Machine-learning estimates for real and hypothetical materials (not simulated directly)

When the point defect V_Mg in Mg4ZnTe5 (space group No. 160) is calculated with an ML model of the study of a defect (r2SCAN+rVV10, against HSE06's band edges, with one trapped carrier's self-interaction removed) (remark: further charges may be stable), the defect formation enthalpy at mid-gap EF under the growth conditions most favourable to the defect is 1.26 eV.
When the point defect B_i in OSe (space group No. 135) is calculated with an ML model of the study of a defect (r2SCAN, against HSE06's band edges) (remark: further charges may be stable), the defect formation enthalpy at mid-gap EF under the growth conditions most favourable to the defect is 4.06 eV.